Q: What does ML-r²SCAN give for Y5Nb15Ga9Ge6 (P4/mnc)?
A: The root-mean-square Fermi velocity is 2.33 ×10⁵ m/s.

Task: estimate the ML-r²SCAN result for monoclinic W3Rh3Ni3Co3Zr2 (No. 15).
Answer: root-mean-square Fermi velocity 2.09 ×10⁵ m/s

Q: What does ML-r²SCAN give for trigonal Rh6IrGa4Al (No. 147)?
A: The root-mean-square Fermi velocity is 3.88 ×10⁵ m/s.

Task: estimate the ML-r²SCAN result for tetragonal Co6RuMg (No. 123).
Answer: root-mean-square Fermi velocity 3.82 ×10⁵ m/s

Q: What does ML-r²SCAN give for monoclinic Cu5Nd2B4 (No. 12)?
A: The root-mean-square Fermi velocity is 4.01 ×10⁵ m/s.

Q: What does ML-r2SCAN+rVV10 give for orthorhombic ScLi2Se3 (No. 43)?
A: The root-mean-square Fermi velocity is 3.20 ×10⁵ m/s.

Task: estimate the ML-r2SCAN+rVV10 result for triclinic ScYCa6Se8 (No. 1).
Answer: root-mean-square Fermi velocity 4.93 ×10⁵ m/s

Q: What does ML-r²SCAN give for orthorhombic PdIr5Hf6 (No. 65)?
A: The root-mean-square Fermi velocity is 5.11 ×10⁵ m/s.

Task: estimate the ML-r2SCAN+rVV10 result for monoclinic MnGaBa3 (No. 12).
Answer: root-mean-square Fermi velocity 2.01 ×10⁵ m/s

Q: What does ML-r²SCAN give for orthorhombic Ru4Sn9GaCa6 (No. 63)?
A: The root-mean-square Fermi velocity is 3.45 ×10⁵ m/s.

Q: What does ML-r²SCAN give for orthorhombic Ga2Li3Mg3 (No. 63)?
A: The root-mean-square Fermi velocity is 7.57 ×10⁵ m/s.

Q: What does ML-r²SCAN give for tetragonal InZn3Pd4Ba2 (No. 115)?
A: The root-mean-square Fermi velocity is 5.60 ×10⁵ m/s.